Ta$_{3}$Ru$_{2}$O$_{10}$ (Pna2$_{1}$, No. 33) by ML-r2SCAN meta-GGA -> ΔE$_{f}$ -2.43 eV atom⁻¹